Predictions of a model fitted to DFT for possibly hypothetical materials (not first-principles results).

Crystal & Symmetry & Functional & Remark & Result \\
\hline
WS₂ monolayer covered by In₀.₈Si₀.₂O₁.₆ & - & ML-r2SCAN with hybrid band edges & a learned potential made the glass; this method failed a lab check & conduction-band offset (In₀.₈Si₀.₂O₁.₆ minus WS₂) -0.8 eV \\
V5AuAl4 & Pmma & ML-r2SCAN meta-GGA & - & bulk modulus B 124 GPa \\